According to ML-r²SCAN+rVV10 with HSE06 band edges, cubic GaN(110) with an α-GaGeTe(0001) overlayer has a barrier height for holes going from the film to the substrate of 1.6 eV. According to ML-r²SCAN+rVV10 with HSE06 band edges, cubic SiC$_{2}$N$_{4}$(111) with a hexagonal WSe$_{2}$(0001) overlayer has a barrier height for holes going from the film to the substrate of 1.0 eV.